Estimated by a model fitted to DFT

4H-SiC [P63mc], Ag on C's site next to Mn on Si's site by ML-estimated HSE06 -> binding energy for (Ag(C)-Mn(Si))^× from Ag(C)^× + Mn(Si)^× (positive means attraction) 1.97 eV
alpha-SnO [P4/nmm], C on Sn's site next to Cl on O's site by ML-predicted HSE06 -> binding energy for (C(Sn)-Cl(O))^• from C(Sn)^× + Cl(O)^• (positive means attraction) 0.79 eV